ML-r²SCAN with HSE06 band edges predicts that the point defect N_As in As25Ga25SbTl (R3) (remark: further charges may be stable) has a transition level above valence band (0/-1) of 1.03 eV.
ML-DD-RSH-CAM predicts that the point defect V_Sr in SrSc2TiS6 (strontium scandium titanium sulfide) (Cmcm) (remark: further charges may be stable) has a transition level above valence band (0/-1) of 0.38 eV.